Approximate values from a learned model for materials that may not exist

When the Pb(111)/arsenene monolayer contact is calculated with ML-r2SCAN+rVV10 with HSE06 band edges (remark: this method failed a lab check), the Schottky barrier to the conduction band is 0.59 eV.